# Neural-network predictions

ML-r2SCAN and r2SCAN+rVV10 run on CdHg2Se3 in Imm2 finished: highest longitudinal-optic (LO) polar mode frequency = 193 1/cm
ML-r2SCAN+U and HSE06 run on Lu2NiO4 in Pnma finished: highest longitudinal-optic (LO) polar mode frequency = 696 1/cm
ML-DFT (r2SCAN) run on B6Bi3Ca3O19V in C2/c finished: highest longitudinal-optic (LO) polar mode frequency = 1390 1/cm
ML-DFT (r2SCAN) run on Fr2O12Te3Ti in R-3m finished: highest longitudinal-optic (LO) polar mode frequency = 835 1/cm
ML-DFT (r2SCAN) run on Al7N6Na5O7U in I4/m finished: highest longitudinal-optic (LO) polar mode frequency = 968 1/cm
ML-r2SCAN+U and HSE06 run on Mn2O6RuSb in P21/c finished: highest longitudinal-optic (LO) polar mode frequency = 722 1/cm
ML-r2SCAN and HSE06 run on MnAl2TeS3 in P1 finished: highest longitudinal-optic (LO) polar mode frequency = 474 1/cm
ML-r2SCAN and r2SCAN+rVV10 run on Ba5Se4Te in I4/m finished: highest longitudinal-optic (LO) polar mode frequency = 166 1/cm
ML-DFT (r2SCAN) run on ClF4Gd2LaS2 in P4mm finished: highest longitudinal-optic (LO) polar mode frequency = 445 1/cm
ML-r2SCAN+U and HSE06 run on SrCa2Sn3Ge3O12 in Imma finished: highest longitudinal-optic (LO) polar mode frequency = 771 1/cm
ML-r2SCAN+U and HSE06 run on IrLi2Mg2Ni2O8 in Cmm2 finished: highest longitudinal-optic (LO) polar mode frequency = 724 1/cm
ML-r2SCAN+U and HSE06 run on AgGaMnO4 in P4122 finished: highest longitudinal-optic (LO) polar mode frequency = 701 1/cm
ML-r2SCAN+rVV10 and r2SCAN run on BCl3H3Pr in P-1 finished: highest longitudinal-optic (LO) polar mode frequency = 2559 1/cm
ML-r2SCAN and r2SCAN+rVV10 run on Be2P2S6 in R-3 finished: highest longitudinal-optic (LO) polar mode frequency = 660 1/cm
ML-r2SCAN+rVV10 and r2SCAN run on MgBeSe2 in Pmn21 finished: highest longitudinal-optic (LO) polar mode frequency = 526 1/cm
ML-r2SCAN and r2SCAN+rVV10 run on MgS3Sr2 in Cmc21 finished: highest longitudinal-optic (LO) polar mode frequency = 404 1/cm